Estimated by a model fitted to DFT

formula  symmetry  case  functional  migration barrier [eV]
hexagonal GaN  P63mc, no. 186  interstitial Mn diffusion, wurtzite, charge state 0  ML-r2SCAN  0.9
trigonal GeO2  P3121, no. 152  interstitial Cd diffusion, α-quartz, charge state 0  ML-estimated HSE06  0.4
HfO2  P21/c  Pd migration by the interstitial mechanism, monoclinic, charge +2  estimated HSE06  3.74
cubic ZnS  F-43m, no. 216  diffusion of Zn-site Li via Zn vacancies, zinc-blende, charge state -3  estimated HSE06  1.16
hexagonal WSe2  P63/mmc, no. 194  interstitial Fe diffusion, bulk 2H, charge state +2  ML-r2SCAN  0.98
AlAs  F-43m  Si migration by the interstitial mechanism, zinc-blende, charge 0  ML-predicted r2SCAN  0.9
cubic Sc2O3  Ia-3, no. 206  diffusion of O-site F via O vacancies, bixbyite, charge state +3  ML-r2SCAN  1.07
ZrO2  P21/c  Te migration by the vacancy mechanism, monoclinic, on O's site, paired with a vacancy of O, charge -2  ML-estimated HSE06  3.31
cubic Si  Fd-3m, no. 227  diffusion of Si-site Ti via Si vacancies, diamond-cubic, charge state -1  estimated r2SCAN  1.75
cubic SiC  F-43m, no. 216  diffusion of Si-site K via Si vacancies, 3C, charge state +1  ML-estimated r2SCAN  5.21
cubic Y3Al5O12  Ia-3d, no. 230  interstitial Br diffusion, garnet, charge state +1  estimated r2SCAN  1.06
cubic ZnTe  F-43m, no. 216  interstitial Mo diffusion, zinc-blende, charge state 0  surrogate r2SCAN  1.03
rhombohedral LaAlO3  R-3c, no. 167  interstitial N diffusion, rhombohedral, charge state +5  ML-predicted HSE06  2.26
cubic In2O3  Ia-3, no. 206  diffusion of In-site Ni via In vacancies, bixbyite, charge state -3  estimated r2SCAN  1.87
MgO  Fm-3m  Ti migration by the interstitial mechanism, rock-salt, charge 0  estimated r2SCAN  0.72
hexagonal MoS2  P63/mmc, no. 194  interstitial W diffusion, bulk 2H, charge state +1  ML-estimated r2SCAN  1.34
TiO2  I41/amd  Ta migration by the interstitial mechanism, anatase, charge +2  ML-estimated r2SCAN  1.58
BAs  F-43m  Ti migration by the vacancy mechanism, zinc-blende, on B's site, paired with a vacancy of B, charge -4  ML-r2SCAN  3.68
cubic GaSb  F-43m, no. 216  interstitial vanadium diffusion, zinc-blende, charge state +1  estimated HSE06  0.86
hexagonal BeO  P63mc, no. 186  interstitial Zr diffusion, wurtzite, charge state +2  surrogate r2SCAN  1.99
cubic Ge  Fd-3m, no. 227  interstitial Ta diffusion, diamond-cubic, charge state +1  ML-estimated HSE06  1.6
YF3  Pnma  Sn migration by the interstitial mechanism, orthorhombic, charge +2  estimated HSE06  1.43
GaAs  F-43m  I migration by the vacancy mechanism, zinc-blende, on As's site, paired with a vacancy of As, charge +3  surrogate r2SCAN  2.69